Surrogate-model predictions

At the ML-estimated HSE06 level, Se on Te's site next to Si on Cd's site in zinc-blende CdTe shows a reaction energy gain for Se_Te(0) + Si_Cd(+2) → Se_Te–Si_Cd(+2) of -0.02 eV.
At the ML-HSE06 level, an extra, interstitial Mn atom beside a H atom at an interstitial site in β-Ga2O3 shows an equilibrium binding energy at the conduction band's bottom of 0.23 eV.
According to ML-predicted HSE06, a nearest-neighbor pair of an extra, interstitial Ni atom and an extra, interstitial H atom in monoclinic HfO2 has an energy lowering upon pairing, H_i(-1) + Ni_i(0) → H_i–Ni_i(-1) of 0.46 eV.
At the ML-estimated HSE06 level, Be at an interstitial site as a nearest neighbour of the Cl_S substitutional defect in 2H-MoS2 in P63/mmc shows a stabilization energy of the pair in Cl_S(0) + Be_i(0) → Cl_S–Be_i(0) of 0.43 eV.
According to estimated HSE06, C on Si's site next to N on O's site in hafnon, HfSiO4 has a binding energy (positive if they attract) (C_Si(0) + N_O(+2) → C_Si–N_O(+2)) of 2.52 eV.
According to ML-estimated HSE06, the F_O substitutional defect and the Be-on-Si substitution on neighbouring sites in alpha-quartz SiO2 in P3221 has a fixed-charge binding energy for Be_Si(-2) + F_O(+1) → Be_Si–F_O(-1) of 4.44 eV.
At the ML-predicted HSE06 level, a boron atom occupying a silicon site next to carbon substituting for nitrogen in β-Si3N4 shows a neutral complex dissociation energy of 1.9 eV.
At the ML-HSE06 level, the Mn_Ge-C_i complex in quartz-type GeO2 shows a binding energy for Mn_Ge(-1) + C_i(0) → Mn_Ge–C_i(-1) of 1.32 eV.
According to estimated hybrid DFT (HSE06), Ga on Si's site next to vanadium (V, which isn't a vacancy) on Si's site in 4H-SiC in P63mc has a pairing energy for neutral defects (positive if bound) of 1.47 eV.
According to estimated HSE06, Pd on Si's site next to interstitial F in diamond cubic Si in Fd-3m has a E_B (neutral) of 1.34 eV.
According to ML-estimated HSE06, the nearest-neighbour pair of Li occupying one Zr site and the V_O defect in monoclinic ZrO2 has a binding energy (positive if they attract) (Fermi level at the conduction band's bottom) of -0.03 eV.
According to ML-hybrid DFT (HSE06), a defect pair of substitutional phosphorus on the silicon site and interstitial vanadium in sinoite (disilicon dinitride oxide) has a pair binding energy (neutral defects, energy cost of separating the pair) of 3.34 eV.